monoclinic Rb<sub>2</sub>YPuS<sub>4</sub> (space group P2/m); ML-r2SCAN+rVV10; hole mass 1.9 m_e
tetragonal ScAlTeO<sub>6</sub> (space group P4<sub>2</sub>nm); ML-r2SCAN+rVV10, averaged at 300 K; mean hole mass 1.7 mₑ
K4ZnPdS4 (space group Pccm); ML-r2SCAN meta-GGA; hole mass 2.7 m_e
orthorhombic RaLaAlO<sub>4</sub> (space group P2<sub>1</sub>2<sub>1</sub>2<sub>1</sub>); ML-r2SCAN meta-GGA; hole mass 4 m_e
orthorhombic CsAgMgO<sub>2</sub> (space group Cmme); ML-r2SCAN+rVV10; hole mass 1.3 m_e
Cs4Tc6Se13 (space group C2/c); ML-r2SCAN+rVV10; hole mass 2.3 m_e
monoclinic Gd<sub>3</sub>TcO<sub>8</sub> (space group P2<sub>1</sub>/c); ML-r2SCAN meta-GGA; hole mass 6 m_e
cubic NiAg<sub>4</sub>Cu<sub>3</sub>F<sub>12</sub> (space group Im-3); ML-r2SCAN meta-GGA; hole mass 6 m_e
monoclinic La<sub>5</sub>Ta<sub>2</sub>O<sub>12</sub> (space group C2/m); ML-r2SCAN meta-GGA; hole mass 9 m_e
YAgSnTe3 (space group P21/m); ML-r2SCAN+rVV10; hole mass 0.6 m_e
triclinic LiSb(PO<sub>4</sub>)<sub>2</sub> (space group P1); ML-r2SCAN meta-GGA; hole mass 5 m_e
cubic Sr<sub>2</sub>PdReO<sub>6</sub> (space group Fm-3m); ML-r2SCAN+U; hole mass 1.1 m_e
orthorhombic BaGaF<sub>5</sub> (space group P2<sub>1</sub>2<sub>1</sub>2<sub>1</sub>); ML-r2SCAN meta-GGA; hole mass 18 m_e
rhombohedral Y<sub>6</sub>NpO<sub>12</sub> (space group R-3); ML-r2SCAN meta-GGA; hole mass 20 m_e
triclinic Ca<sub>2</sub>MgCrS<sub>6</sub> (space group P-1); ML-r2SCAN+U; hole mass 1.6 m_e
monoclinic Ca<sub>9</sub>Ni<sub>2</sub>N<sub>8</sub> (space group C2/m); ML-r2SCAN meta-GGA; hole mass 4 m_e
trigonal Cs<sub>3</sub>Rb<sub>2</sub>AgP<sub>2</sub> (space group P3m1); ML-r2SCAN+rVV10; hole mass 2.2 m_e
orthorhombic MgInCl<sub>3</sub> (space group Pnma); ML-r2SCAN+rVV10; hole mass 1.2 m_e
monoclinic V<sub>2</sub>(SO<sub>4</sub>)<sub>3</sub> (space group P2); ML-r2SCAN+U; hole mass 14 m_e
tetragonal C<sub>16</sub>H<sub>15</sub>N<sub>5</sub>O (space group I4<sub>1</sub>22); ML-r2SCAN+rVV10; hole mass 9 m_e
Li4CrAsO6 (space group C2); ML-r2SCAN+U; hole mass 9 m_e
LaMgGaTe4 (space group Ama2); ML-r2SCAN+rVV10; hole mass 0.6 m_e
rhombohedral BaPd(PO<sub>4</sub>)<sub>2</sub> (space group R-3); ML-r2SCAN meta-GGA; hole mass 4 m_e
MgHg4Se5 (space group P-1); ML-r2SCAN+rVV10; hole mass 0.8 m_e
tetragonal Bi<sub>12</sub>ZrO<sub>20</sub> (space group I4/m); ML-r2SCAN meta-GGA; hole mass 2.4 m_e
CaSr2Si3O9 (space group P-1); ML-r2SCAN meta-GGA; hole mass 8 m_e
trigonal Tl<sub>3</sub>I<sub>2</sub>Br (space group P-3m1); ML-r2SCAN+rVV10; hole mass 0.4 m_e
Li3Hf2In3SnO12 (space group Imma); ML-r2SCAN+rVV10; hole mass 3.2 m_e
triclinic Ba<sub>8</sub>Ga<sub>2</sub>Mo<sub>7</sub>O<sub>32</sub> (space group P-1); ML-r2SCAN+rVV10, averaged at 300 K; mean hole mass 20 mₑ
monoclinic C<sub>10</sub>H<sub>20</sub>BrNO<sub>3</sub> (space group Cc); ML-r2SCAN+rVV10; hole mass 17 m_e
NH4Al(NH3)F4 (space group C2); ML-r2SCAN+rVV10; hole mass 5 m_e
hexagonal CsBaP (space group P-62m); ML-r2SCAN+rVV10; hole mass 0.7 m_e